h-BN monolayer contacted by NiTe2 / ML-r2SCAN+rVV10 / unrelaxed work of adhesion 0.25 J/m2
monolayer PdSe2 on Ru(0001) / ML-r2SCAN+rVV10 / unrelaxed work of adhesion 3.44 J/m2
GaSe monolayer contacted by TaS2 / ML-r2SCAN+rVV10 / unrelaxed work of adhesion 0.26 J/m2
SnS monolayer contacted by TiN(110) / ML-r2SCAN+rVV10 / unrelaxed work of adhesion 3.32 J/m2
monolayer GaSe on AuIn2(111) / ML-r2SCAN+rVV10 / unrelaxed work of adhesion 0.30 J/m2
α-In2Se3 monolayer (octahedral In down) contacted by Ni(110) / ML-r2SCAN+rVV10 / unrelaxed work of adhesion 3.04 J/m2
monolayer ZrNCl on VTe2 / ML-r2SCAN+rVV10 / unrelaxed work of adhesion 0.24 J/m2
MoSSe monolayer (Se side down) contacted by NbS2 / ML-r2SCAN+rVV10 / unrelaxed work of adhesion 0.36 J/m2
GaTe monolayer contacted by Ag(110) / ML-r2SCAN+rVV10 / unrelaxed work of adhesion 0.64 J/m2
WS2 monolayer contacted by ZrSiTe / ML-r2SCAN+rVV10 / unrelaxed work of adhesion 0.28 J/m2
monolayer Bi2Te3 on Pt(100) / ML-r2SCAN+rVV10 / unrelaxed work of adhesion 2.55 J/m2
SnS2 monolayer contacted by Ti(0001) / ML-r2SCAN+rVV10 / unrelaxed work of adhesion 8.71 J/m2
BiOBr monolayer contacted by Ti3C2Cl2 / ML-r2SCAN+rVV10 / unrelaxed work of adhesion 0.22 J/m2
WSi2N4 monolayer contacted by NbN(100) / ML-r2SCAN+rVV10 / unrelaxed work of adhesion 0.57 J/m2
Bi2Se3 monolayer contacted by Cd(0001) / ML-r2SCAN+rVV10 / unrelaxed work of adhesion 0.49 J/m2
monolayer GaTe on Pb(100) / ML-r2SCAN+rVV10 / unrelaxed work of adhesion 0.28 J/m2